| crystal | symmetry | case | functional | heat capacity weighted anharmonic linewidth percent of frequency |
|---|---|---|---|---|
| ScIn3Si4O14 | P31m, trigonal | temp. 300 K | ML-r2SCAN+U | 1.57 |
| K2LaP2O6F3 | P-1 | at 300 K | ML-DFT (r2SCAN) | 4.94 |
| In2SeS4 | I4/m, tetragonal | temp. 300 K | ML-r2SCAN+rVV10 | 2.44 |
| Sc3CuAg2GeO9 | C2/m, monoclinic | temp. 300 K | ML-DFT (r2SCAN) | 2.71 |
| CsRbS | P4/nmm, tetragonal | temp. 300 K | ML-r2SCAN+rVV10 | 6.39 |
| CdSO4·H2O | P21/c, monoclinic | temp. 300 K | ML-DFT (r2SCAN) | 5.82 |
| K3LaP2 | Ibam | at 300 K | ML-r2SCAN+rVV10 | 3.67 |
| BaCoP2O7 | P-1 | at 300 K | ML-r2SCAN+U | 2.51 |